Estimates, from a fitted model

For each compound: ML-estimated melting point [kelvins]; ML-estimated bulk modulus [gigapascals]; ML-estimated formation enthalpy [eV/atom]; ML-estimated volume per atom [Å³]; ML-estimated modulus of rigidity [GPa]
Ti0.9V0.1 1603 105 -0.01 17.20 38.4
LaMg3ScTe6O18 1284 59 -2.05 14.68 32.5
Cu3TaTeS3 1319 43.2 -0.62 21.7 24.6
PF3 (phosphorus trifluoride) 184 5.1 -2.43 17.53 3.73
MgFe 1208 72 0.06 16.09 39.7
Cs0.04K1.96S 1191 22.1 -1.33 34.1 10.0
Rb6La2HgBr14 827 14.0 -1.93 37.7 6.6
BaZn11 1027 69 -0.19 17.12 44.3
Mn(SO3)2 767 32.3 -1.63 13.78 18.5
AgRh3 1698 206 0.13 14.42 93
EuAu11 1307 132 -0.19 18.46 28.0
RbCaBr3 (rubidium calcium bromide) 970 17.7 -2.29 35.0 9.3
HfO 2887 226 -2.80 12.10 132
K5Ho2H2F13 967 32.5 -3.35 15.95 16.0
Pr26In9Ni8 1026 45.9 -0.43 28.1 20.0
Si2Mn 1498 152 -0.28 12.21 119
Cr5Os4 2080 292 0.02 13.01 138
OsGe 1794 191 -0.11 14.63 71
LaIn (space group Pm-3m) 1469 48.7 -0.59 30.9 20.3
Tl3CeCl6 810 22.3 -1.74 31.1 9.0
KBiTe2 1030 28.4 -0.61 36.3 15.8
Si3H5Fe2OCl 727 30.3 -0.51 13.45 19.9
Ta2GeS7 1217 29.0 -0.82 22.6 21.2
Pd3Sc2Al3 1658 123 -0.91 16.55 49.7